Surrogate-model predictions

The bismuth–vacancy pair moving on the silicon sublattice in 3C-silicon carbide in No. 216 (2+ charge state) was studied in surrogate HSE06 hybrid DFT, where its migration barrier equals 7.44 eV.
Within ML-HSE06 hybrid DFT, the F_O–Nb_Hf center in baddeleyite-type hafnium oxide is found to have a binding energy (positive if they attract) (between neutral defects) of 1.45 eV.